β-Ga1.5Al0.5O3/β-Ga0.75Al1.25O3 heterostructure grown on β-Al0.5In0.25Ga1.25O3(001) by an ML model of a dielectric-dependent hybrid + spin-orbit coupling (remark: this method failed a lab check) => VBM of β-Al0.5Ga1.5O3 relative to β-Al1.25Ga0.75O3 0.2 eV
La0.5Bi0.5Al0.75Sc0.25O3/NaSbO3 heterostructure grown on NaNbO3(001) by an ML model of a dielectric-dependent hybrid + spin-orbit coupling (remark: this method failed a lab check) => VBM of La0.5Bi0.5Al0.75Sc0.25O3 relative to NaSbO3 1.2 eV
LaInO3/SrGe0.75Zr0.25O3 heterostructure grown on PbHfO3(001) by an ML model of a dielectric-dependent hybrid + spin-orbit coupling (remark: this method failed a lab check) => VBM of LaInO3 relative to SrZr0.25Ge0.75O3 0.0 eV
PbHfO3/BaSnO3 on PbZr0.75Sn0.25O3(001) by an ML model of a dielectric-dependent hybrid + spin-orbit coupling (remark: this method failed a lab check) => VBM of PbHfO3 relative to BaSnO3 1.3 eV
β-Ga1.25Al0.75O3/β-In0.25Al0.75GaO3 heterostructure grown on β-AlGaO3(001) by an ML model of a dielectric-dependent hybrid + spin-orbit coupling (remark: this method failed a lab check) => VBM of β-Al0.75Ga1.25O3 relative to β-Al0.75In0.25GaO3 -0.1 eV
LaScO3/KTaO3 heterostructure grown on SrTiO3(001) by an ML model of a dielectric-dependent hybrid + spin-orbit coupling (remark: this method failed a lab check) => VBM of LaScO3 relative to KTaO3 0.3 eV
β-Ga2O3/β-Al1.25In0.5Ga0.25O3 heterostructure grown on β-AlIn0.25Ga0.75O3(−201) by an ML model of a dielectric-dependent hybrid + spin-orbit coupling (remark: this method failed a lab check) => VBM of β-Ga2O3 relative to β-Al1.25In0.5Ga0.25O3 -0.1 eV
LaInO3/SrTi0.25Zr0.75O3 heterostructure grown on SrTiO3(001) by an ML model of a dielectric-dependent hybrid + spin-orbit coupling (remark: this method failed a lab check) => VBM of LaInO3 relative to SrZr0.75Ti0.25O3 0.6 eV
PbHf0.75Sn0.25O3/Ba0.5Pb0.5Hf0.75Ti0.25O3 on BaHf0.75Ge0.25O3(001) by an ML model of a dielectric-dependent hybrid + spin-orbit coupling (remark: this method failed a lab check) => VBM of PbHf0.75Sn0.25O3 relative to Ba0.5Pb0.5Hf0.75Ti0.25O3 0.2 eV
CaTi0.5Sn0.5O3/KNbO3 heterostructure grown on SrTiO3(001) by an ML model of a dielectric-dependent hybrid + spin-orbit coupling (remark: this method failed a lab check) => VBM of CaSn0.5Ti0.5O3 relative to KNbO3 -0.4 eV
BaSnO3/Ba0.5Sr0.5Hf0.25Ti0.75O3 heterostructure grown on PbZrO3(001) by an ML model of a dielectric-dependent hybrid + spin-orbit coupling (remark: this method failed a lab check) => VBM of BaSnO3 relative to Ba0.5Sr0.5Hf0.25Ti0.75O3 -0.6 eV
β-Ga1.25Al0.75O3/β-Al0.75In0.5Ga0.75O3 heterostructure grown on β-In0.25Ga1.75O3(−201) by an ML model of a dielectric-dependent hybrid + spin-orbit coupling (remark: this method failed a lab check) => VBM of β-Al0.75Ga1.25O3 relative to β-Al0.75In0.5Ga0.75O3 -0.3 eV
NaSb0.25Ta0.75O3/PbGe0.5Ti0.5O3 heterostructure grown on K0.5Ag0.5NbO3(001) by an ML model of a dielectric-dependent hybrid + spin-orbit coupling (remark: this method failed a lab check) => VBM of NaTa0.75Sb0.25O3 relative to PbTi0.5Ge0.5O3 -1.3 eV
LaInO3/PbZr0.75Sn0.25O3 on BiInO3(001) by an ML model of a dielectric-dependent hybrid + spin-orbit coupling (remark: this method failed a lab check) => VBM of LaInO3 relative to PbZr0.75Sn0.25O3 -0.5 eV
β-Al0.5In0.5GaO3/β-Al0.25In0.25Ga1.5O3 on β-In0.25Ga1.75O3(−201) by an ML model of a dielectric-dependent hybrid + spin-orbit coupling (remark: this method failed a lab check) => VBM of β-Al0.5In0.5GaO3 relative to β-Al0.25In0.25Ga1.5O3 0.2 eV
Ca0.5Sr0.5SnO3/NaSbO3 heterostructure grown on NaNbO3(001) by an ML model of a dielectric-dependent hybrid + spin-orbit coupling (remark: this method failed a lab check) => VBM of Sr0.5Ca0.5SnO3 relative to NaSbO3 0.2 eV
KTaO3/Sr0.5Pb0.5Hf0.25Ti0.75O3 on Ba0.5Sr0.5Sn0.25Ge0.75O3(001) by an ML model of a dielectric-dependent hybrid + spin-orbit coupling (remark: this method failed a lab check) => VBM of KTaO3 relative to Sr0.5Pb0.5Hf0.25Ti0.75O3 -1.1 eV
PbTiO3/CaTiO3 heterostructure grown on KTaO3(001) by an ML model of a dielectric-dependent hybrid + spin-orbit coupling (remark: this method failed a lab check) => VBM of PbTiO3 relative to CaTiO3 1.1 eV
KTaO3/Ba0.5Sr0.5TiO3 on NdScO3(001) by an ML model of a dielectric-dependent hybrid + spin-orbit coupling (remark: this method failed a lab check) => VBM of KTaO3 relative to Ba0.5Sr0.5TiO3 -0.4 eV
β-Al0.75In0.5Ga0.75O3/β-AlGaO3 heterostructure grown on β-Ga2O3(010) by an ML model of a dielectric-dependent hybrid + spin-orbit coupling (remark: this method failed a lab check) => VBM of β-Al0.75In0.5Ga0.75O3 relative to β-AlGaO3 0.1 eV
LaGaO3/SrSn0.25Zr0.75O3 heterostructure grown on LaInO3(001) by an ML model of a dielectric-dependent hybrid + spin-orbit coupling (remark: this method failed a lab check) => VBM of LaGaO3 relative to SrZr0.75Sn0.25O3 0.6 eV
NaSbO3/PbGe0.25Ti0.75O3 heterostructure grown on KTaO3(001) by an ML model of a dielectric-dependent hybrid + spin-orbit coupling (remark: this method failed a lab check) => VBM of NaSbO3 relative to PbTi0.75Ge0.25O3 -1.6 eV
β-Al1.5In0.5O3/β-Al1.25In0.5Ga0.25O3 on β-Al0.75In0.25GaO3(−201) by an ML model of a dielectric-dependent hybrid + spin-orbit coupling (remark: this method failed a lab check) => VBM of β-Al1.5In0.5O3 relative to β-Al1.25In0.5Ga0.25O3 -0.2 eV
LaScO3/Sr0.5Ba0.5GeO3 heterostructure grown on SrHfO3(001) by an ML model of a dielectric-dependent hybrid + spin-orbit coupling (remark: this method failed a lab check) => VBM of LaScO3 relative to Ba0.5Sr0.5GeO3 -0.3 eV
β-Ga0.75Al1.25O3/β-Al0.25In0.25Ga1.5O3 heterostructure grown on β-Al1.25Ga0.75O3(−201) by an ML model of a dielectric-dependent hybrid + spin-orbit coupling (remark: this method failed a lab check) => VBM of β-Al1.25Ga0.75O3 relative to β-Al0.25In0.25Ga1.5O3 -0.5 eV
SrHfO3/Ba0.5Pb0.5TiO3 on SrTiO3(001) by an ML model of a dielectric-dependent hybrid + spin-orbit coupling (remark: this method failed a lab check) => VBM of SrHfO3 relative to Ba0.5Pb0.5TiO3 -1.4 eV
SrSn0.5Hf0.5O3/BaTi0.75Sn0.25O3 heterostructure grown on SrZr0.25Sn0.75O3(001) by an ML model of a dielectric-dependent hybrid + spin-orbit coupling (remark: this method failed a lab check) => VBM of SrHf0.5Sn0.5O3 relative to BaSn0.25Ti0.75O3 -0.7 eV
SrTi0.75Sn0.25O3/YIn0.5Sc0.5O3 heterostructure grown on Ba0.5Pb0.5HfO3(001) by an ML model of a dielectric-dependent hybrid + spin-orbit coupling (remark: this method failed a lab check) => VBM of SrSn0.25Ti0.75O3 relative to YSc0.5In0.5O3 0.3 eV
Y0.5Bi0.5ScO3/Ba0.5Sr0.5HfO3 on KTaO3(001) by an ML model of a dielectric-dependent hybrid + spin-orbit coupling (remark: this method failed a lab check) => VBM of Y0.5Bi0.5ScO3 relative to Ba0.5Sr0.5HfO3 1.4 eV
BiGaO3/PbTiO3 heterostructure grown on KTa0.5Sb0.5O3(001) by an ML model of a dielectric-dependent hybrid + spin-orbit coupling (remark: this method failed a lab check) => VBM of BiGaO3 relative to PbTiO3 -0.3 eV
LaLu0.75Y0.25O3/PbSnO3 on PrScO3(001) by an ML model of a dielectric-dependent hybrid + spin-orbit coupling (remark: this method failed a lab check) => VBM of LaLu0.75Y0.25O3 relative to PbSnO3 -0.1 eV
SrSnO3/Sr0.5Ca0.5HfO3 on CaZr0.5Hf0.5O3(001) by an ML model of a dielectric-dependent hybrid + spin-orbit coupling (remark: this method failed a lab check) => VBM of SrSnO3 relative to Sr0.5Ca0.5HfO3 -0.2 eV